Every entry in this file is a machine-learned estimate of what the listed functional would return, not a calculated or measured result. Some random noise has been added.

At the ML-r²SCAN level, the interfacial segregation energy for an extra Li atom between lattice sites at the interface of Si(111) with an overlayer of TaB2 (remark: an idealized interface) is about -0.6 eV.
The ML-r²SCAN value of the segregation energy (minimum dopant energy over interface sites minus its energy within the semiconductor) for Ta at an interstitial site at the boundary between Si(001) and a film of Ir (fcc) (remark: an idealized interface) is -2.2 eV.
Based on ML-r²SCAN, the dopant segregation energy for Pt at an interstitial site at an interface site in the LaGe/Si(111) stack (remark: an idealized interface) is estimated at about -2.6 eV.
We report the ML-r²SCAN interface segregation energy for a substitutional Sb atom at the junction of NiZn (relaxed from COD 1538139) and Si(001) (remark: an idealized interface) as -0.44 eV.
Next is the K/SiGe(110) interface with an interstitial C atom (remark: an idealized interface), where ML-r²SCAN puts the interface segregation energy (referenced to the dopant inside the semiconductor, negative if the best interface site attracts it) at -2.0 eV.
